A fitted model's guesses for materials that may not exist (not first-principles results):

With ML-r²SCAN with HSE06 band edges, we obtain for the Cd self-interstitial in CdSe [F-43m] (in the growth that favours it most) (remark: further charges may be stable) a defect formation energy at mid-gap of 0.4 eV.
Calculations on an Al-on-Ge substitution in CuGeLa3S7 [P6_3] (in the growth that favours it most) with ML-r²SCAN+rVV10 with HSE06 band edges (remark: further charges may be stable) yield a defect formation energy at mid-gap of -0.4 eV.
Calculations on an Al-on-Be substitution in Ag2BePbSe4 [I-4] (in the growth that favours it most) with ML-r²SCAN with HSE06 band edges (remark: further charges may be stable) yield a defect formation energy at mid-gap of 0.1 eV.
Calculations on Zn on the Mg site in ordered Mg0.5Zn0.5Te [P-4m2] (in the growth that favours it most) with ML-r²SCAN with HSE06 band edges (remark: further charges may be stable) yield a defect formation energy at mid-gap of 0.0 eV.
With ML-r²SCAN+rVV10 with HSE06 band edges, we obtain for Sm on W's site in WS2 [R3m] (in the growth that favours it most) (remark: further charges may be stable) a defect formation energy at mid-gap of 4.2 eV.
With an ML model of the study of a defect (r²SCAN+rVV10, against HSE06's band edges), we obtain for a Pt-on-Te substitution in ordered Mg0.75Hg0.25Te [P-43m] (remark: further charges may be stable) a ΔEf of the defect at midgap under optimal growth conditions for its formation of 3.1 eV.
With ML-r²SCAN with HSE06 band edges, we obtain for a vacant Ba site in Ba4O9Ta2 [P6_3/m] (in the growth that favours it most) (remark: further charges may be stable) a defect formation energy at mid-gap of 0.2 eV.
Calculations on an interstitial H atom in ordered W0.875Mo0.125Se2 [P-6m2] (in the growth that favours it most) with ML-r²SCAN+rVV10 with HSE06 band edges (remark: further charges may be stable) yield a defect formation energy at mid-gap of 1.7 eV.
Calculations on a Sn-on-Hf substitution in HfS5Tb2 [Pnma] (in the growth that favours it most) with ML-r²SCAN+rVV10 with HSE06 band edges (remark: further charges may be stable) yield a defect formation energy at mid-gap of 0.5 eV.
With ML-r²SCAN with HSE06 band edges, we obtain for an Al-on-Mg substitution in B2Ba2MgO6 [R-3m] (in the growth that favours it most) (remark: further charges may be stable) a defect formation energy at mid-gap of 0.5 eV.
Calculations on a Rh-on-Ga substitution in AgGaS2 [I-42d] with an ML model of the study of a defect (r²SCAN+rVV10, against HSE06's band edges) (remark: further charges may be stable) yield a ΔEf of the defect at midgap under optimal growth conditions for its formation of 1.6 eV.
Calculations on a Li-on-Mg substitution in Ba2Bi2Mg [Cmc2_1] (in the growth that favours it most) with ML-r²SCAN+rVV10 with HSE06 band edges (remark: further charges may be stable) yield a defect formation energy at mid-gap of 0.3 eV.
With an ML model of the study of a defect (r²SCAN+rVV10, against HSE06's band edges, with one trapped carrier's self-interaction removed), we obtain for an interstitial H atom in I6PbSn [P-3m1] (remark: further charges may be stable) a ΔEf of the defect at midgap under optimal growth conditions for its formation of 1.6 eV.
Calculations on interstitial O in LiHfON [I41md] (in the growth that favours it most) with ML-r²SCAN with HSE06 band edges (remark: further charges may be stable) yield a defect formation energy at mid-gap of 3.4 eV.
With ML-r²SCAN with HSE06 band edges, we obtain for a C-on-K substitution in AsKP2Zn4 [R-3m] (in the growth that favours it most) (remark: further charges may be stable) a defect formation energy at mid-gap of 3.0 eV.
Calculations on a Sn-on-Bi substitution in BiPdY [F-43m] (in the growth that favours it most) with ML-r²SCAN with HSE06 band edges (remark: further charges may be stable) yield a defect formation energy at mid-gap of -0.4 eV.
With an ML model of the study of a defect (r²SCAN+rVV10, against HSE06's band edges), we obtain for an interstitial Ni atom in monazite-type O4PrV (remark: further charges may be stable) a ΔEf of the defect at midgap under optimal growth conditions for its formation of 0.7 eV.
With ML-r²SCAN with HSE06 band edges, we obtain for an Ag-on-B substitution in B2O4Sr [Pbcn] (in the growth that favours it most) (remark: further charges may be stable) a defect formation energy at mid-gap of 2.9 eV.
Calculations on an interstitial H atom in La2O3 [P-3m1] with an ML model of the study of a defect (r²SCAN, against HSE06's band edges) (remark: further charges may be stable) yield a ΔEf of the defect at midgap under optimal growth conditions for its formation of 1.0 eV.
With ML-r²SCAN+rVV10 with HSE06 band edges, we obtain for a Sb-on-S substitution in Bi2S2Te [R3m] (in the growth that favours it most) (remark: further charges may be stable) a defect formation energy at mid-gap of 0.7 eV.
With ML-r²SCAN+rVV10 with HSE06 band edges, we obtain for the S self-interstitial in PbS32Zn31 [P-43m] (in the growth that favours it most) (remark: further charges may be stable) a defect formation energy at mid-gap of 2.1 eV.
Calculations on a vacant Se site in N3S12Sc10Se6Y5 [I4_1/amd] (in the growth that favours it most) with ML-r²SCAN with HSE06 band edges (remark: further charges may be stable) yield a defect formation energy at mid-gap of 0.7 eV.
With an ML model of the study of a defect (r²SCAN, against HSE06's band edges), we obtain for a Zn-on-Sb substitution in O5SbW [Pc] (remark: further charges may be stable) a ΔEf of the defect at midgap under optimal growth conditions for its formation of 1.7 eV.
With ML-r²SCAN with HSE06 band edges, we obtain for a C-on-P substitution in ordered In0.5Ga0.5P [R3m] (in the growth that favours it most) (remark: further charges may be stable) a defect formation energy at mid-gap of 1.8 eV.